Estimated by a model fitted to DFT

Crystal & Functional & Remark & Work of separation [J/m²] \\
\hline
Pm(0001)/scandium(III) sulfide (001) interface & ML-predicted r2SCAN+rVV10 & this method failed a lab check: work of separation & 1.74 \\
film of gallium(010) on magnesium titanate (10−14) & ML-predicted r2SCAN+rVV10 & this method failed a lab check: a work of adhesion's change between two substrates & 0.63 \\